The following values are all machine-learning estimates of the named functional's results, rather than calculations or measurements. Some random noise has been added.

We report the surrogate HSE06 stepwise interstitial binding energy for the complex formed when an extra Ni atom between lattice sites joins a vacant site bordered by two Sb in substitutional positions in Si (remark: all defects neutral) as 3.06 eV.
The surrogate HSE06 value of the pair binding energy for Fe at a site normally held by Si directly beside Mn occupying one Si site in SiGe (F-43m) (remark: all defects neutral) is 0.7 eV.
Note that the surrogate r2SCAN+rVV10 relaxed work of separation for the Cu(111)/Nb-ended aluminium diboride-type NbB2(0001) boundary decorated with 9.3e14 H atoms per square centimetre (remark: this method has passed no lab check, and failed one on pairs that react) is 2.80 J/m2.
Turning to Si (Fd-3m) containing Ta at an interstitial site attached to a vacancy decorated with three Be on adjacent substitutional sites, the surrogate HSE06 attachment energy (one extra neutral interstitial joining a neutral cluster, positive if bound) amounts to 2.6 eV.
Using surrogate HSE06, we find that the neutral complex binding energy for interstitial Co and a single N atom replacing O on neighbouring sites in rutile GeO2 is 3.9 eV.
System: the W(110)-on-rock salt-type ZrC(001) interface carrying 2.3 atoms/nm² of C (remark: this method has passed no lab check, and failed one on pairs that react); functional: surrogate r2SCAN+rVV10; relaxed work of adhesion: about 3.87 J/m².
